According to ML-r2SCAN+rVV10, amorphous Hf62Sc38 oxide (remark: a learned potential made the glass) has a mass density ρ_m of 7.6 g cm⁻³.
At the ML-r2SCAN+rVV10 level, amorphous Si–La–Al–O (18.5 at.% Si, 11.6 at.% La, 6.2 at.% Al and 63.7 at.% O) (remark: a learned potential made the glass) shows a mass density ρ_m of 3.9 g cm⁻³.
At the ML-r2SCAN+rVV10 level, amorphous GeSbTeSe (atomic ratio Ge:Sb:Te:Se = 6:32:27:35) (remark: a learned potential made the glass) shows a mass density ρ_m of 5.4 g cm⁻³.
According to ML-r2SCAN+rVV10, amorphous AsTeSe (atomic ratio As:Te:Se = 10:46:44) (remark: a learned potential made the glass) has a mass density ρ_m of 5.1 g cm⁻³.
According to ML-r2SCAN+rVV10, amorphous Ti70Sr30 oxide (remark: a learned potential made the glass) has a mass density ρ_m of 4.1 g cm⁻³.
At the ML-r2SCAN+rVV10 level, amorphous Sn–In–Al–O (15.8 at.% Sn, 14 at.% In, 7 at.% Al and 63.2 at.% O) (remark: a learned potential made the glass) shows a mass density ρ_m of 6.2 g cm⁻³.
According to ML-r2SCAN+rVV10, amorphous Hf–Zr–Sr–O (16.5 at.% Hf, 13 at.% Zr, 5.6 at.% Sr and 64.8 at.% O) (remark: a learned potential made the glass) has a mass density ρ_m of 7.1 g cm⁻³.
According to ML-r2SCAN, ZrNi glass (atomic ratio Zr:Ni = 52:48) (remark: a learned potential made the glass) has a mass density ρ_m of 7.5 g cm⁻³.
According to ML-r2SCAN+rVV10, amorphous Si–Al–B–Na–O (16.6 at.% Si, 12.1 at.% Al, 6.4 at.% B, 2.6 at.% Na and 62.3 at.% O) (remark: a learned potential made the glass) has a mass density ρ_m of 2.3 g cm⁻³.
At the ML-r2SCAN+rVV10 level, amorphous Si16Ga21Te63 (remark: a learned potential made the glass) shows a mass density ρ_m of 4.8 g cm⁻³.
At the ML-r2SCAN+rVV10 level, amorphous Si79B11Zr10 oxynitride with 10% N (remark: a learned potential made the glass) shows a mass density ρ_m of 2.5 g cm⁻³.
At the ML-r2SCAN+rVV10 level, amorphous GeSiTeSe (atomic ratio Ge:Si:Te:Se = 13:25:52:10) (remark: a learned potential made the glass) shows a mass density ρ_m of 4.4 g cm⁻³.
According to ML-r2SCAN+rVV10, amorphous Y–Si–O–N (19.7 at.% Y, 17.5 at.% Si, 59.7 at.% O and 3.1 at.% N) (remark: a learned potential made the glass) has a mass density ρ_m of 4.1 g cm⁻³.
At the ML-r2SCAN+rVV10 level, amorphous S39Zn28Te20Al13 oxide (remark: a learned potential made the glass) shows a mass density ρ_m of 4.0 g cm⁻³.
At the ML-r2SCAN+rVV10 level, amorphous GeTeSe (atomic ratio Ge:Te:Se = 23:33:44) (remark: a learned potential made the glass) shows a mass density ρ_m of 4.7 g cm⁻³.
According to ML-r2SCAN+rVV10, amorphous Si38Ni34Zn14Al14 oxide (remark: a learned potential made the glass) has a mass density ρ_m of 3.5 g cm⁻³.